Surrogate-model predictions

## carbon (#227), substitutional Sc dopant adjacent to an interstitial O atom (Sc_C–O_i)
surrogate HSE results
remark: shallow levels aren't counted
transition level above valence band (-1/-3): 4.84 eV

## gallium arsenide, substitutional Ti on the Ga site adjacent to an interstitial H atom (Ti_Ga–H_i)
surrogate HSE results
remark: shallow levels aren't counted
transition level above valence band (0/-1): 1.25 eV

## β-silicon nitride, substitutional Ti on the Si site adjacent to an interstitial Mn atom (Ti_Si–Mn_i)
ML-predicted HSE results
remark: shallow levels aren't counted
transition level above valence band (+1/0): 2.73 eV

## zinc oxide, substitutional Ge on the Zn site adjacent to substitutional Sn on the Zn site (Ge_Zn–Sn_Zn)
ML-predicted HSE results
binding energy (positive if they attract) (Ge_Zn(+1) + Sn_Zn(+1) → Ge_Zn–Sn_Zn(+2)): 0.19 eV